Estimates, from a fitted model

For each compound: ML-estimated thermal conductivity [W m⁻¹ K⁻¹]; ML-estimated linear thermal expansivity [×10⁻⁶ K⁻¹]; ML-estimated atomic volume [Å³]; ML-estimated bulk modulus [GPa]
Ba5P3O12F (P6_3/m, no. 176): 1.71 14.9 16.19 75
CuBiSBr2: 0.73 18.0 24.7 34
HfP2Se7 (Fddd, no. 70): 1.46 16.1 27.2 17
Al2GeO5: 8.5 7.3 10.66 160
Li3PS2Se2: 2.00 17.1 20.8 32
AgFe2OF5: 2.19 12.9 12.67 74
BiRb2F5 (Pnma, no. 62): 0.68 29.7 18.60 26
AgRbTe: 1.03 27.0 33.2 24
Hf2Na6O7: 3.40 18.3 13.56 72
Ni2CdP: 22.2 13.5 13.73 130
In6Ge2PdO9: 2.21 10.8 14.12 130
Co4SnS8: 3.84 10.9 16.91 80
Zr3Rh0.6Ni2.4Sb4: 3.35 10.9 19.14 120
RbKSe: 1.52 31.2 38.5 17
AgYSeO: 1.73 14.5 18.02 80
TmPtP: 13.6 10.7 18.10 140
BeAl1.99Cr0.01O4: 31.2 7.5 8.13 250
As0.09P0.91 (Cmce): 13.1 8.6 19.78 27
Sc0.1Bi1.9Si2O7: 1.84 7.9 13.84 71
Te3InSn: 0.56 14.8 32.9 29
Cd8Na3Rb2As7: 1.31 23.1 25.7 35
IrCeSe2O: 2.03 10.6 19.07 100
CuTi2Sb4Br2O10: 1.61 11.0 16.22 49
Pt2Mn3Ni2Al3: 15.0 12.7 13.91 140
Br4NbNi3: 2.54 22.4 21.7 28
YK6B3O9: 1.59 19.7 15.76 48
Tl3Se3Sb: 0.318 22.4 29.5 19
HgCs3I5: 0.388 35.5 48.6 10
As2Cl2O5W: 1.96 22.1 18.02 20
Sn3Be2Ba3Te11: 0.67 16.5 35.1 24
CoNbGe: 7.4 9.3 14.12 200
BeAl2S4: 5.1 10.7 16.74 90